| compound | symmetry | theory | percentage of solar radiation absorbed by an opaque slab [%] |
|---|---|---|---|
| TiTa$_{4}$Nb$_{5}$ | P4/mmm | ML-r²SCAN | 31.7 |
| Ba$_{7}$Hf$_{6}$In$_{13}$Sn$_{2}$W | Pmc2$_{1}$ | ML-r²SCAN | 45.5 |
| ThCuSb$_{2}$ | P4/nmm | ML-r²SCAN | 46.9 |
| CrWFe$_{2}$ | P4/mmm | ML-r²SCAN | 37.3 |
| Eu$_{3}$Co$_{3}$OsW | P6$_{3}$/mmc | ML-r²SCAN | 44.7 |
| La$_{2}$Sn$_{4}$Al$_{3}$Zn | P$\bar{4}$m2 | ML-r²SCAN | 34.8 |
| Cu$_{17}$In$_{2}$ | R$\bar{3}$m | ML-r²SCAN | 19.5 |
| BaCa$_{2}$Pt$_{2}$ | I4/mmm | ML-r²SCAN | 52.7 |
| YPd$_{2}$P$_{2}$ | I4/mmm | ML-r²SCAN | 48.8 |
| CaPdRh$_{5}$ | P4/mmm | ML-r²SCAN | 25.7 |
| W$_{2}$IrPd | Pmm2 | ML-r²SCAN | 39.8 |
| Co$_{3}$Ir | P2$_{1}$/m | ML-r²SCAN | 32.1 |
| ScZrFeSn | F$\bar{4}$3m | ML-r²SCAN | 47.6 |
| Y$_{3}$Cu$_{4}$Ge$_{4}$ | Immm | ML-r²SCAN | 51.1 |
| Ta$_{3}$Ir$_{9}$Al$_{2}$ | Immm | ML-r²SCAN | 43.8 |
| Mg$_{6}$Ag | R$\bar{3}$m | ML-r²SCAN | 14.4 |
| SrRh4Sb2 | P42/mnm | ML-r²SCAN | 39.1 |
| ScTa4Fe5 | P4/mmm | ML-r²SCAN | 43.9 |
| Ca$_{3}$Pd$_{4}$Sb$_{2}$ | C2/m | ML-r²SCAN | 47.6 |
| Y$_{2}$NiBi | P2$_{1}$/m | ML-r2SCAN+rVV10 | 52.7 |
| Si$_{3}$VB$_{3}$ | Cmcm | ML-r²SCAN | 48.8 |
| Tm$_{7}$Sn$_{4}$As$_{3}$N$_{7}$ | Pmn2$_{1}$ | ML-r²SCAN | 62.0 |
| La2SnPt3As4 | P-4m2 | ML-r²SCAN | 45.2 |
| LaIrRh | P4/nmm | ML-r²SCAN | 38.0 |
| Zr4GeGa | I422 | ML-r²SCAN | 45.2 |
| Sr$_{2}$Ir$_{4}$SnGa$_{3}$ | P$\bar{4}$m2 | ML-r²SCAN | 40.5 |
| La$_{3}$ScSn$_{2}$C | Immm | ML-r²SCAN | 54.1 |
| Zr$_{6}$AgIn | Pm$\bar{3}$ | ML-r²SCAN | 32.6 |
| ordered RuGe$_{0.5}$Sn$_{0.5}$ | P4/mmm | ML-r²SCAN | 45.9 |
| LaScAlNi$_{2}$ | R3 | ML-r²SCAN | 42.6 |
| Ag3Sn15Au10 | P-42c | ML-r²SCAN | 25.1 |
| ScMgCuPt | F$\bar{4}$3m | ML-r²SCAN | 31.5 |